ML-r2SCAN gives K2CuVS4 in Fddd a r2SCAN electronic dielectric constant of 4.76.
ML-HSE06 gives NbO6TaZn in P-31c a high-frequency dielectric constant ε_∞ of 4.70.
ML-r2SCAN and HSE06 gives BiLa2LiO6 in P-1 a high-frequency dielectric constant ε_∞ of 4.20.
ML-HSE06 predicts that K2O6OsRb3 in P-3m1 has a high-frequency dielectric constant ε_∞ of 3.37.
ML-r2SCAN predicts that Ge2O3Rb2 in R-3m has a high-frequency dielectric constant ε_∞ of 3.92.
ML-r2SCAN predicts that KGeMoAsSeS in P-1 has a r2SCAN electronic dielectric constant of 9.8.
ML-r2SCAN predicts that Ac2CO4SiV2 in P-1 has a high-frequency dielectric constant ε_∞ of 9.4.
ML-HSE06 gives RbGaH4 in Pnma a high-frequency dielectric constant ε_∞ of 2.56.
ML-r2SCAN and r2SCAN+rVV10 predicts that RbS2V in C2/c has a high-frequency dielectric constant ε_∞ of 5.22.
ML-HSE06 gives FeNiO12Ta2V2 in P4_2nm a high-frequency dielectric constant ε_∞ of 6.09.
ML-r2SCAN gives As4O15Sr5 in P4_2/ncm a high-frequency dielectric constant ε_∞ of 3.24.
ML-r2SCAN+U and HSE06 gives CoZn2O4 in I41/amd a high-frequency dielectric constant ε_∞ of 5.57.
ML-r2SCAN predicts that Ag2ZnAlF7 in Imma has a r2SCAN electronic dielectric constant of 2.51.
ML-HSE06 predicts that B4Ge4HoO14Yb in Pbcm has a high-frequency dielectric constant ε_∞ of 3.35.
ML-HSE06 predicts that Ba2F2Mn2OS2 in P-1 has a high-frequency dielectric constant ε_∞ of 4.10.
ML-r2SCAN gives O3PbRb2 in Cmcm a high-frequency dielectric constant ε_∞ of 3.50.
ML-r2SCAN predicts that Ag2BeHo2S6Zn in Pnma has a high-frequency dielectric constant ε_∞ of 6.32.
ML-r2SCAN+U and PBEsol+U gives Mg8Mo7O22 in C2/m a high-frequency dielectric constant ε_∞ of 5.04.
ML-HSE06, on the structure from r2SCAN+U predicts that Ge2La4O14Sr3Zn in P-1 has a high-frequency dielectric constant ε_∞ of 3.69.
ML-r2SCAN+U and HSE06 gives TlFe2TeBr10 in Pmn21 a high-frequency dielectric constant ε_∞ of 4.41.
ML-r2SCAN predicts that H16N4O7P2 in C2/c has a high-frequency dielectric constant ε_∞ of 2.35.
ML-r2SCAN+U and HSE06 gives Li3FeF6 in P21/c a high-frequency dielectric constant ε_∞ of 2.20.
ML-r2SCAN+U and HSE06 gives AgF6NiPd in C2/c a high-frequency dielectric constant ε_∞ of 3.63.
ML-r2SCAN gives PbAlF5 in P212121 a r2SCAN electronic dielectric constant of 2.62.
ML-HSE06 gives BiCaFeO12P3 in Cc a high-frequency dielectric constant ε_∞ of 3.48.
ML-r2SCAN gives MnSSe in F-43m a high-frequency dielectric constant ε_∞ of 18.4.
ML-r2SCAN gives NdO6Y3 in C2 a high-frequency dielectric constant ε_∞ of 3.81.
ML-r2SCAN gives Cd5Al2Te8 in I-4m2 a r2SCAN electronic dielectric constant of 7.27.
ML-r2SCAN and HSE06 gives GaGeNdO6Sr in P-42m a high-frequency dielectric constant ε_∞ of 3.98.
ML-r2SCAN predicts that Cu2InSSe3Si in Cm has a high-frequency dielectric constant ε_∞ of 8.7.
ML-r2SCAN predicts that C7F8O12SiSr2 in C2/c has a high-frequency dielectric constant ε_∞ of 2.17.
ML-HSE06 gives GeLi2S4Yb in I-42m a high-frequency dielectric constant ε_∞ of 5.12.